Estimates, from a fitted model

Columns: ML-estimated lattice parameter a [Å]; ML-estimated fusion temperature [K]; ML-estimated room-temperature thermal conductivity [W/(m K)]; ML-estimated Debye θ [K]; ML-estimated shear modulus [gigapascals]
cubic Ta13Sb (tantalum antimonide) (Fm-3c, cubic) is 9.5, 2700, 12.2, 250, 75
cubic Dy0.8Nd0.2Sb (dysprosium neodymium antimonide) (Fm-3m, cubic) is 6.7, 2300, 10.1, 230, 39
Ce2Ni3As7Au9 (P-6) is 7.1, 1100, 6.8, 190, 29
Zn2TaO(PO4)2 (I4cm) is 8.8, 1400, 1.94, 370, 33
cubic Rh0.28Ni0.8Ge (rhodium nickel germanide) (P213, cubic) is 4.92, 1200, 15.8, 350, 60